Estimates for ideal, clean interfaces

CuAu(101) on B-ended ReB2(0001) (rhenium diboride structure) by surrogate r2SCAN+rVV10 (remark: this method has passed no lab check, and failed one on pairs that react) => interface separation energy 2.1 J/m^2
Pm-3m PrHg (110) on P63/mmc Ti3SiC2 (0001) by surrogate r2SCAN+rVV10 => work of separation per unit area 2.7 J/m^2
Pm-3m FeCo (110) on R-3 Mo3Te4 (01-12) by surrogate r2SCAN+rVV10 => work of separation per unit area 1.5 J/m^2
Fm-3m ScSb(100) on Pm-3m VTc(100) by surrogate r2SCAN+rVV10 => work of separation per unit area 4.1 J/m^2
Imma BaAg2 (011) on P212121 BeO2H2 (011) by surrogate r2SCAN+rVV10 (remark: this method failed a lab check: work of separation) => work of separation per unit area 0.6 J/m^2
Fm-3m Ag (111) on Pnma NiSi (111) by surrogate r2SCAN+rVV10 => work of separation per unit area 2.3 J/m^2
P63/mmc Ti (10-10) on I-42d AgGaS2 (101) by surrogate r2SCAN+rVV10 (remark: this method failed a lab check: work of separation) => work of separation per unit area 3.4 J/m^2
P63/mmc Na3P (10-10) on R-3 CaPtF6 (01-12) by surrogate r2SCAN+rVV10 => work of separation per unit area 1.2 J/m^2
Os (0001) on top of rock salt-structured VC (001) by surrogate r2SCAN+rVV10 (remark: this method has passed no lab check, and failed one on pairs that react) => interface separation energy 4 J/m^2
P42/mnm MoO2 (101) on Pm-3m FeCo (110) by surrogate r2SCAN+rVV10 => work of separation per unit area 2.3 J/m^2
Au(111) on TiAl-ended Ti3AlN(001) (antiperovskite structure) by surrogate r2SCAN+rVV10 (remark: this method has passed no lab check, and failed one on pairs that react) => interface separation energy 3 J/m^2
Fm-3m ThSe (100) on P6/mmm YGa2 (10-11) by surrogate r2SCAN+rVV10 => work of separation per unit area 1.4 J/m^2
P6/mmm YSi2(10-11) on C2/c Pd5B2(201) by surrogate r2SCAN+rVV10 => work of separation per unit area 2.8 J/m^2
P63/mmc PtSb(10-11) on R-3c Ni3C(01-12) by surrogate r2SCAN+rVV10 => work of separation per unit area 3.1 J/m^2
R-3m As (0001) on P41212 TeO2 (101) by surrogate r2SCAN+rVV10 (remark: this method failed a lab check: work of separation) => work of separation per unit area 0.3 J/m^2
R3m BaTiO3 (11-20) on F-43m TiCoSb (100) by surrogate r2SCAN+rVV10 => work of separation per unit area 1.5 J/m^2
Pa-3 CuS2 (100) on Fm-3m CsH (100) by surrogate r2SCAN+rVV10 (remark: this method failed a lab check: work of separation) => work of separation per unit area 0.4 J/m^2
Fd-3m ZrMo2 (100) on Pa-3 FeS2 (100) by surrogate r2SCAN+rVV10 (remark: this method failed a lab check: work of separation) => work of separation per unit area 3.9 J/m^2
Fd-3m ZrMo2 (111) on P4/mmm TaRu (110) by surrogate r2SCAN+rVV10 => work of separation per unit area 5.5 J/m^2
Pm-3m HoHg (110) on Cmc21 Ge2ON2 (010) by surrogate r2SCAN+rVV10 (remark: this method failed a lab check: work of separation) => work of separation per unit area 3.2 J/m^2
C2/m Sb2AsS2 (20-1) on F-43m GaP (110) by surrogate r2SCAN+rVV10 => work of separation per unit area 0.4 J/m^2
P21/c MoO2 (100) on Fddd TiSi2 (010) by surrogate r2SCAN+rVV10 => work of separation per unit area 1.8 J/m^2
P4/mmm TaRu (110) on P4/mmm TiAl (110) by surrogate r2SCAN+rVV10 => work of separation per unit area 4 J/m^2
Pm-3m LaZn (110) on Fd-3m NdMg2 (111) by surrogate r2SCAN+rVV10 => work of separation per unit area 1.8 J/m^2
P4132 Ta3Al2C(100) on Pm-3m Sc3InN(100) by surrogate r2SCAN+rVV10 => work of separation per unit area 3.6 J/m^2
P63/mmc Cr2AlC (10-10) on Fm-3m TiC (100) by surrogate r2SCAN+rVV10 => work of separation per unit area 1.8 J/m^2
P63/mmc Ti3SiC2 (0001) on Fd-3m NdMg2 (111) by surrogate r2SCAN+rVV10 => work of separation per unit area 3.3 J/m^2
P-421c Pd4Se (100) on P6/mmm LaCu2 (10-11) by surrogate r2SCAN+rVV10 => work of separation per unit area 3.5 J/m^2
C2/m NbAs2 (10-1) on R-3m NaInS2 (10-14) by surrogate r2SCAN+rVV10 (remark: this method failed a lab check: work of separation) => work of separation per unit area 0.4 J/m^2
F-43m CuI (110) on R-3m Sr2NBr (10-14) by surrogate r2SCAN+rVV10 => work of separation per unit area 0.6 J/m^2
Pnma Cr3C2 (001) on C2/m Gd3BiO3 (100) by surrogate r2SCAN+rVV10 (remark: this method failed a lab check: work of separation) => work of separation per unit area 2.6 J/m^2
Fm-3m Cu (111) on R32 Ni3Se2 (10-11) by surrogate r2SCAN+rVV10 => work of separation per unit area 1.8 J/m^2